Properties predicted by machine learning:

Hf2Pt9Sn [P4/mmm]
functional: ML-r2SCAN
predicted bandgap: 0.00 eV